Surrogate-model predictions

At the ML-estimated r²SCAN+rVV10 level, orthorhombic Ti6Ge5(110) on a hexagonal technetium(10-11) substrate shows a work of separation of 4.76 J/m^2.
According to ML-estimated r²SCAN+rVV10, cubic magnesium aluminate (100) on a tetragonal xenon difluoride (101) substrate has a work of separation of 1.68 J/m^2.
According to ML-estimated r²SCAN+rVV10, cubic LaRu2(100) on a bcc lithium(100) substrate has a work of separation of 1.94 J/m^2.
According to ML-estimated r²SCAN+rVV10, hexagonal titanium monoselenide (10-10) on a cubic erbium antimonide (100) substrate has a work of separation of 0.72 J/m^2.
At the ML-estimated r²SCAN+rVV10 level, R-3c Ga2O3(0001) on Pnma BaBr2(001) shows a work of separation of 1.05 J/m^2.
According to ML-estimated r²SCAN+rVV10, orthorhombic Pt2Ge3(100) on a trigonal InSiTe3(0001) substrate (remark: this method failed a lab check: work of separation) has a work of separation of 1.05 J/m^2.
At the ML-estimated r²SCAN+rVV10 level, cubic hafnium nitride (100) on an orthorhombic Ru5Si3(010) substrate shows a work of separation of 3.41 J/m^2.
According to ML-estimated r²SCAN+rVV10, titanium nitride (001)/magnesium diboride (10−11) (remark: this method has passed no lab check, and failed one on pairs that react) has a work of separation of 1.98 J/m^2.